Learned estimates of DFT results:

As2Cd2LaO2Pr (P4mm) | ML-DFT (r2SCAN) | max. longitudinal piezo coefficient d: 12.1 pC/N
AgF8H2Mo (Cccm) | ML-r2SCAN+U shifted to the HSE06 gap | direct absorption coefficient at 589 nm: 0.1 per μm
BaFeNbO6Pb (Pmn21) | ML-DFT (r2SCAN) | C12: 95 GPa
Al14VTi (Amm2) | ML-DFT (r2SCAN) | magnetic moment per atom: 0.000 Bohr magnetons per atom
AlB2Ti2 (P-6m2) | ML-DFT (r2SCAN) | ħω_p,min: 2.63 eV
BaF6LiRh (P42nm) | ML-r2SCAN shifted to the HSE06 gap | real part of the refractive index at 589 nm with the electric field perpendicular to c: 1.60
Fe5GaRu4 (C2/m) | ML-DFT (r2SCAN) | interband part of Im ε(ω) at a photon energy of 1.5 eV: 41.5
CaGa2Si2 (P-3m1) | ML-DFT (r2SCAN) | optical absorption per unit volume of a small spherical particle in water between 700 and 1350 nm: 2.01 μm²/μm³